Surrogate-model predictions

compound & space group & system & theory & remark & result \\
\hline
diamond cubic Si & Fd-3m & Ag on Si's site next to interstitial K & estimated DFT-HSE06 & shallow levels aren't counted & E(0/1-) - E$_{VBM}$ 0.81 eV \\
HZO & Pc & $\mathrm{O_{i}}$-$\mathrm{Ba_{Hf}}$ complex, ordered alloy structure & surrogate DFT-HSE06 & shallow levels aren't counted & E(2-/4-) - E$_{VBM}$ 2.54 eV \\
HfO2 & Pca21 & Lu on Hf's site next to Lu on Hf's site & ML-DFT-HSE06 & shallow levels aren't counted & E(1+/0) - E$_{VBM}$ 0.47 eV \\
monoclinic zirconia & - & $\mathrm{C_{i}}$-$\mathrm{B_{Zr}}$ complex & ML-predicted DFT-HSE06 & shallow levels aren't counted & E(1+/0) - E$_{VBM}$ 3.39 eV \\
β-Ga2O3 & C2/m & I on O's site next to interstitial Cr & estimated DFT-HSE06 & shallow levels aren't counted & E(5+/4+) - E$_{VBM}$ 0.33 eV \\
2H-MoS2 & P63/mmc & La on Mo's site next to Si on Mo's site & surrogate DFT-HSE06 & shallow levels aren't counted & E(1-/2-) - E$_{VBM}$ 0.88 eV \\
4H-SiC & P63mc & Be on C's site next to F on C's site & estimated DFT-HSE06 & shallow levels aren't counted & E(1+/0) - E$_{VBM}$ 1.75 eV \\
zinc-blende ZnSe & F-43m & interstitial K next to interstitial N & ML-predicted DFT-HSE06 & shallow levels aren't counted & E(1+/0) - E$_{VBM}$ 0.55 eV \\
wurtzite aluminum nitride & - & $\mathrm{Na_{Al}}$-$\mathrm{Li_{Al}}$ complex & estimated DFT-HSE06 & shallow levels aren't counted & E(1+/0) - E$_{VBM}$ 0.43 eV \\
alpha-Al2O3 & R-3c & S on O's site next to Sc on Al's site & surrogate DFT-HSE06 & shallow levels aren't counted & E(2+/1+) - E$_{VBM}$ 1.76 eV \\
diamond (carbon) & - & $\mathrm{Fe_{i}}$-$\mathrm{As_{C}}$ complex & ML-DFT-HSE06 & shallow levels aren't counted & E(1+/0) - E$_{VBM}$ 2.84 eV \\
CuAu-I ordered As$_{2}$GaIn & P$\bar{4}$m2 & $\mathrm{Li_{i}}$-$\mathrm{F_{As}}$ complex, ordered alloy structure & ML-DFT-HSE06 & shallow levels aren't counted & E(1+/1-) - E$_{VBM}$ 0.62 eV \\
cubic calcium fluoride & - & $\mathrm{Si_{Ca}}$-$\mathrm{Mg_{Ca}}$ complex & estimated DFT-HSE06 & shallow levels aren't counted & E(2+/0) - E$_{VBM}$ 6.5 eV \\
α-quartz silica & - & complex formed by a vanadium interstitial defect and silicon-site rhenium & estimated DFT-HSE06 & shallow levels aren't counted & E(3+/2+) - E$_{VBM}$ 1.88 eV \\
rutile SnO2 & P42/mnm & Cd on Sn's site next to Li on Sn's site & ML-DFT-HSE06 & shallow levels aren't counted & E(1+/0) - E$_{VBM}$ 0.52 eV \\
zircon-type hafnium silicate & - & $\mathrm{Zn_{Hf}}$-$\mathrm{B_{Si}}$ complex & ML-DFT-HSE06 & shallow levels aren't counted & E(1-/2-) - E$_{VBM}$ 1.94 eV \\
A-type lanthanum oxide & - & $\mathrm{Si_{O}}$-$\mathrm{N_{O}}$ complex & ML-estimated DFT-HSE06 & shallow levels aren't counted & E(7+/5+) - E$_{VBM}$ 1.17 eV \\
bixbyite indium oxide & Ia$\bar{3}$ & $\mathrm{H_{i}}$-$\mathrm{S_{O}}$ complex & surrogate DFT-HSE06 & shallow levels aren't counted & E(5+/3+) - E$_{VBM}$ 0.53 eV \\
wurtzite gallium nitride & - & $\mathrm{V_{N}}$-$\mathrm{F_{N}}$ complex & ML-predicted DFT-HSE06 & shallow levels aren't counted & E(1+/0) - E$_{VBM}$ 2.98 eV \\
rock salt magnesium oxide & - & $\mathrm{H_{i}}$-$\mathrm{As_{Mg}}$ complex & estimated DFT-HSE06 & shallow levels aren't counted & E(0/1-) - E$_{VBM}$ 5.41 eV \\
rhombohedral lanthanum aluminate & R$\bar{3}$c & $\mathrm{Si_{La}}$-$\mathrm{Nb_{La}}$ complex & ML-predicted DFT-HSE06 & shallow levels aren't counted & E(1+/1-) - E$_{VBM}$ 4.54 eV \\
InGaZnO4 & P2/m & Al on Zn's site next to interstitial Zn, an ordered alloy & ML-estimated DFT-HSE06 & shallow levels aren't counted & E(3+/1+) - E$_{VBM}$ 2.46 eV \\
cubic aluminum arsenide & - & $\mathrm{Ni_{Al}}$-$\mathrm{Cu_{Al}}$ complex & ML-DFT-HSE06 & shallow levels aren't counted & E(0/1-) - E$_{VBM}$ 0.41 eV \\
2H-tungsten disulfide & - & $\mathrm{H_{i}}$-$\mathrm{Sr_{W}}$ complex & ML-predicted DFT-HSE06 & shallow levels aren't counted & E(0/1-) - E$_{VBM}$ 0.3 eV \\
cubic gallium arsenide & - & $\mathrm{Ta_{Ga}}$-$\mathrm{Ga_{As}}$ complex & estimated DFT-HSE06 & shallow levels aren't counted & E(0/1-) - E$_{VBM}$ 1.21 eV \\
2H-WSe2 & P63/mmc & In on W's site next to interstitial N & ML-DFT-HSE06 & shallow levels aren't counted & E(1+/0) - E$_{VBM}$ 0.15 eV \\
sinoite (disilicon dinitride oxide) & - & $\mathrm{Y_{Si}}$-$\mathrm{Ti_{Si}}$ complex & surrogate DFT-HSE06 & shallow levels aren't counted & E(1+/0) - E$_{VBM}$ 0.65 eV \\
β-silicon nitride & - & $\mathrm{V_{N}}$-$\mathrm{Sn_{Si}}$ complex & ML-predicted DFT-HSE06 & shallow levels aren't counted & E(1-/3-) - E$_{VBM}$ 4.58 eV \\